Neural-network predictions for possibly hypothetical materials (not calculations)

ML-r2SCAN+rVV10 predicts that a bilayer of InS3 (remark: this method failed a lab check) has a work of separation W_sep of 0.308 J/m2.
ML-r2SCAN+rVV10 predicts that two-layer black vanadium (remark: this method failed a lab check) has a work of separation W_sep of 0.400 J/m2.
ML-r2SCAN+rVV10 gives a bilayer of OTe2Cl2 (remark: this method failed a lab check) a work of separation W_sep of 0.285 J/m2.
ML-r2SCAN+rVV10 predicts that a bilayer of GeAs2Se4 (remark: this method failed a lab check) has a work of separation W_sep of 0.335 J/m2.
ML-r2SCAN+rVV10 predicts that a bilayer of ScAgAs2Se6 (remark: this method failed a lab check) has a work of separation W_sep of 0.278 J/m2.
ML-r2SCAN+rVV10 predicts that a bilayer of CuS (remark: this method failed a lab check) has a work of separation W_sep of 0.382 J/m2.
ML-r2SCAN+rVV10 predicts that a bilayer of TaS4I (remark: this method failed a lab check) has a work of separation W_sep of 0.254 J/m2.
ML-r2SCAN+rVV10 gives a bilayer of HfS2 (remark: this method failed a lab check) a work of separation W_sep of 0.273 J/m2.
ML-r2SCAN+rVV10 predicts that a bilayer of VTe2 (remark: this method failed a lab check) has a work of separation W_sep of 0.361 J/m2.
ML-r2SCAN+rVV10 predicts that a bilayer of OMnS3 (remark: this method failed a lab check) has a work of separation W_sep of 0.327 J/m2.
ML-r2SCAN+rVV10 gives a bilayer of Mg(OLi)2(Li2O) (remark: this method failed a lab check) a work of separation W_sep of 0.374 J/m2.
ML-r2SCAN+rVV10 predicts that a bilayer of Na2Hf(OH)6 (remark: this method failed a lab check) has a work of separation W_sep of 0.456 J/m2.
ML-r2SCAN+rVV10 gives bilayer Sb2PS2 (remark: this method failed a lab check) a work of separation W_sep of 0.344 J/m2.
ML-r2SCAN+rVV10 gives a bilayer of RuBr3 (remark: this method failed a lab check) a work of separation W_sep of 0.230 J/m2.
ML-r2SCAN+rVV10 predicts that a bilayer of AuSe (remark: this method failed a lab check) has a work of separation W_sep of 0.400 J/m2.
ML-r2SCAN+rVV10 gives a bilayer of ZnPSe3 (remark: this method failed a lab check) a work of separation W_sep of 0.260 J/m2.
ML-r2SCAN+rVV10 gives a bilayer of NbIrTe4 (remark: this method failed a lab check) a work of separation W_sep of 0.364 J/m2.
ML-r2SCAN+rVV10 gives a bilayer of Pb2Tl2S5 (remark: this method failed a lab check) a work of separation W_sep of 0.367 J/m2.
ML-r2SCAN+rVV10 predicts that a bilayer of Zr2SiAsS2 (remark: this method failed a lab check) has a work of separation W_sep of 0.423 J/m2.
ML-r2SCAN+rVV10 gives a bilayer of SnTe2 (remark: this method failed a lab check) a work of separation W_sep of 0.323 J/m2.
ML-r2SCAN+rVV10 gives a bilayer of Zn3Si4O10(OH)2 (remark: this method failed a lab check) a work of separation W_sep of 0.271 J/m2.
ML-r2SCAN+rVV10 predicts that a bilayer of CrOBr (remark: this method failed a lab check) has a work of separation W_sep of 0.251 J/m2.
ML-r2SCAN+rVV10 gives bilayer ZrTeS (remark: this method failed a lab check) a work of separation W_sep of 0.283 J/m2.
ML-r2SCAN+rVV10 predicts that a bilayer of PdSeS (remark: this method failed a lab check) has a work of separation W_sep of 0.413 J/m2.
ML-r2SCAN+rVV10 gives a bilayer of OsF3 (remark: this method failed a lab check) a work of separation W_sep of 0.304 J/m2.
ML-r2SCAN+rVV10 gives a bilayer of NbOFe2 (remark: this method failed a lab check) a work of separation W_sep of 0.423 J/m2.
ML-r2SCAN+rVV10 gives a bilayer of GeP2S6 (remark: this method failed a lab check) a work of separation W_sep of 0.259 J/m2.
ML-r2SCAN+rVV10 predicts that bilayer GaCl3 (group 12) (remark: this method failed a lab check) has a work of separation W_sep of 0.163 J/m2.
ML-r2SCAN+rVV10 predicts that a bilayer of MnO (remark: this method failed a lab check) has a work of separation W_sep of 0.434 J/m2.
ML-r2SCAN+rVV10 predicts that bilayer Bi2Te2S (remark: this method failed a lab check) has a work of separation W_sep of 0.289 J/m2.
ML-r2SCAN+rVV10 gives a bilayer of CrOCl (remark: this method failed a lab check) a work of separation W_sep of 0.238 J/m2.
ML-r2SCAN+rVV10 gives a bilayer of SnSeS (remark: this method failed a lab check) a work of separation W_sep of 0.250 J/m2.